These calculated values have been blurred a little, so none is exact

When zinc hopping via vacancies in GaAs (F-43m) (zinc-blende, on Ga's site, paired with a vacancy of Ga, charge -4) is calculated with approximate HSE06 (remark: The guest and the vacancy have formal charges of one sign, so they may repel, and be kept together only by the definition), the migration energy (in all three dimensions) is 1.43 eV.

We ran approximate r2SCAN on the F interstitial carrying total charge +1 in Al2O3 (R-3c) (corundum) (remark: At the highest saddle the closed shell isn't the lowest electronic state) and found that its migration barrier (within the (0 0 1) plane) is 2.8 eV.